Neural-network predictions for known or invented materials (not simulated directly)

Tm3LuS6 (space group Pc) / ML-r2SCAN / electronic permittivity by r2SCAN: 6.4
La3Te4I (space group Pnma) / ML-HSE06 / estimated band gap: 1.0 eV
GaBiTeO₆ (space group P312, trigonal), magnesium dopant on a bismuth site / ML-r2SCAN with HSE06 band edges (remark: further charges may be stable) / transition level above valence band (0/-1): 0.4 eV
(101)-oriented CrCs₂F₅ surface (space group Pnma, orthorhombic), from the bulk band edges / ML-HSE06 / ionization energy: 6.4 eV
Co₂MnSi (110) (Fm3̄m) contact on CuGaS₂ (110) (I4̄2d) / ML-r2SCAN+rVV10 with HSE06 band edges (remark: this method failed a lab check) / electron barrier: 0.7 eV
melt-quenched amorphous Al₃₄.₃Sc₁₀.₈O₂₉.₁N₂₅.₈ / ML-r2SCAN with HSE06's shift (remark: a learned potential made the glass; this method failed a lab check) / estimated Tauc gap: 4.2 eV
Sr2AlSbO5 (space group Pc), (10-1) surface / ML-r2SCAN / ionization energy: 4.9 eV
amorphous HfSiO₄ with an AuGa overlayer / ML-r2SCAN (remark: a learned potential made the glass; this method failed a lab check) / effective work function: 4.4 eV
melt-quenched amorphous Si₁₆.₅Te₁₃.₂B₇O₅₀N₁₃.₃ / ML-r2SCAN (remark: a learned potential made the glass) / static dielectric constant: 9
melt-quenched amorphous Al₃₀.₃Si₇.₅Ba₃.₇O₄₇.₄N₁₁.₁ / ML-r2SCAN (remark: a learned potential made the glass) / static dielectric constant: 9
I4/mmm Pt2Si(112) on Pbam Ca2SnO4(101) / ML-r2SCAN+rVV10 with HSE06 band edges (remark: this method failed a lab check) / electron barrier: 1.6 eV
amorphous Se64Zr34Al2 oxide / ML-r2SCAN+rVV10 (remark: a learned potential made the glass) / Young's modulus: 53 GPa
melt-quenched amorphous Si₂₈B₇.₉O₅₆.₄N₇.₇ / ML-r2SCAN (remark: a learned potential made the glass) / static dielectric constant: 4.0
(102)-oriented RuW₂B₂ surface (space group Pnnm, orthorhombic) / ML-r2SCAN / work function: 4.8 eV
AuZn (100) (Pm3̄m) contact on BaO₂H₂ (101̄) (P2₁/c), fit 2 / ML-r2SCAN+rVV10 with HSE06 band edges (remark: this method failed a lab check) / electron barrier: 2.5 eV
amorphous HfO₂ with a crystalline Nb₃YN₄ overlayer, with 4.5 O/nm² at the interface / ML-r2SCAN (remark: a learned potential made the glass; this method failed a lab check) / effective work function: 4.5 eV
Y2CuO4 (space group Cmce) / ML-PBEsol+U / electronic permittivity: 6.0
melt-quenched amorphous GeSbSe (atomic ratio Ge:Sb:Se = 39:9:52) / ML-r2SCAN+D3 (remark: a learned potential made the glass) / formation energy: -0.1 eV/atom
Sr₂Si₂As₃P (space group C2, monoclinic), silicon vacancy / ML-r2SCAN with HSE06 band edges (remark: further charges may be stable) / transition level above valence band (+1/0): 0.4 eV
(001)-oriented Ni₂LaP₂ surface (space group I4/mmm, tetragonal) / ML-r2SCAN / surface energy: 1.2 J/m2
melt-quenched amorphous AgAsSe (atomic ratio Ag:As:Se = 3:35:62) / ML-r2SCAN+rVV10 (remark: a learned potential made the glass) / Young's modulus: 16 GPa
LiCl (100) (Fm3̄m) on InSb (110) (F4̄3m) / ML-r2SCAN+rVV10 with HSE06 band edges / valence offset (film less substrate): -3.3 eV
ScB₂C (space group Pbam, orthorhombic) / ML-r2SCAN / estimated band gap: 0.0 eV
CsRb3InHf2ZrSbO12 (space group P1) / ML-r2SCAN (remark: without LO-TO splitting) / highest zone-center phonon frequency: 761 cm-1
P63/mmc Re(0001) on Fd-3m Si(100) / ML-r2SCAN+rVV10 with HSE06 band edges (remark: this method failed a lab check) / electron barrier: 0.6 eV
Sn₂Tm₂O₇ (space group Fd3̄m, cubic) / ML-HSE06 (remark: 4f levels left out) / estimated band gap: 4.5 eV
WTi₂La₆S₃ (space group P1, triclinic) / ML-r2SCAN / plasma frequency: 1.4 eV
amorphous Ho₀.₇Ti₀.₃O₁.₂N₀.₃ gate dielectric on GaAs / ML-r2SCAN with hybrid band edges (remark: a learned potential made the glass; this method failed a lab check; 4f levels left out) / electron barrier: 1.4 eV
melt-quenched amorphous BC:H (34 at.% B, 60 at.% C and 6 at.% H, mass density 2.732 g cm⁻³) / ML-r2SCAN+rVV10 (remark: a learned potential made the glass) / Young's modulus: 450 GPa
Zr (0001) (P6₃/mmc) contact on Sr₃As₄ (110) (Fdd2) / ML-r2SCAN+rVV10 with HSE06 band edges (remark: this method failed a lab check) / electron barrier: 0.3 eV
stack with a mixed oxide of germanium (50%) and scandium (50%) between amorphous SiO₂ and amorphous HfO₂ / ML-r2SCAN (remark: a learned potential made the glass; this method failed a lab check; the HfO2 is largely crystalline) / threshold shift: -0.09 V
melt-quenched amorphous Sc₃₄.₄Zn₇O₅₈.₆ / ML-r2SCAN with HSE06's shift (remark: a learned potential made the glass; this method failed a lab check) / estimated Tauc gap: 5.2 eV